Estimates, from a fitted model

Columns: ML-estimated lattice thermal conductivity [W m⁻¹ K⁻¹]; ML-estimated formation enthalpy [eV/atom]; ML-estimated room-temperature thermal conductivity [W m⁻¹ K⁻¹]; ML-estimated incompressibility [GPa]
tetragonal CuPt3 (I4/mmm, tetragonal) is 4.44 -0.07 58 250
W5As4 is 6.8 -0.12 9 180
ScAgSe2 is 0.84 -1.24 1.1 61
Mn3Ni3Sb2P is 5.1 -0.37 19 100
NdNi4Sb12 is 1.81 -0.32 10 90
K0.7Cs0.3MnAs is 2.40 -0.58 3.4 28
MgAgN is 4.68 -0.29 4.4 110
KLaSe4 is 1.34 -1.40 1.1 33
In7O10 is 11.5 -1.92 15 180
NbMnTe2 is 2.79 -0.51 3.5 49
FeNi2 is 23.0 -0.08 130 180
CsEu2CoAg8Sb5 is 0.52 -0.35 5.1 49
Nb0.8Ru0.03Co0.97Sb is 3.60 -0.35 5.4 150
Pr0.9Fe3.5Os0.5Sb12 is 1.22 -0.21 1.4 90
Nd0.85Fe3.6Ru0.4Sb12 is 1.15 -0.21 1.4 90
SiSnRu2 is 6.2 -0.44 18 190